Surrogate-model predictions

α-quartz SiO2 (space group P3_221), V_O-Li_i associate by surrogate HSE06 (remark: shallow levels aren't counted) => (+/3+) CTL above the VBM 1.69 eV
ferroelectric orthorhombic HfO2, In_Hf-Zr_Hf associate by ML-HSE06 (remark: shallow levels aren't counted) => (0/+) CTL above the VBM 0.47 eV
4H-SiC (space group P6_3mc), Co_C-H_i associate by ML-predicted HSE06 (remark: shallow levels aren't counted) => (+/2+) CTL above the VBM 0.83 eV
wurtzite GaN, Si_Ga-V_N associate by ML-estimated HSE06 (remark: shallow levels aren't counted) => (2+/4+) CTL above the VBM 0.1 eV